# Neural-network predictions for real and hypothetical materials

Ca(111) deposited on monazite-structured LaPO4(010) was studied in ML-r2SCAN+rVV10 (remark: this method failed a lab check), where its work of separation equals 0.79 J/m2.

KSr2Be(In2O5)(InO3) (P21/c) was studied in ML-r2SCAN (remark: without LO-TO splitting), where its highest-frequency Γ mode without LO–TO splitting equals 820 cm⁻¹.

Within ML-r2SCAN, amorphous SiO2–Sc2O3–Al2O3 (60.1 mol% SiO2, 23.1 mol% Sc2O3, 16.8 mol% Al2O3) (remark: a learned potential made the glass) is found to have an estimated electronic gap counting tail states of 4.28 eV.

CsAg3Se2 (No. 7) was studied in ML-r2SCAN, where its estimated energy band gap equals 0.73 eV.

Within ML-HSE06, K2RuO5 (No. 99) is found to have an estimated energy band gap of 2.26 eV.

Within ML-r2SCAN+rVV10, C9H8O4Te (No. 2) is found to have a bulk modulus B0 of 15.4 GPa.

Within ML-r2SCAN, Ba3La2O6 (No. 2) is found to have a hole mass of 2.85 m_0.

Hg2GeSiP4 (No. 82) was studied in ML-r2SCAN, where its static dielectric constant equals 17.3.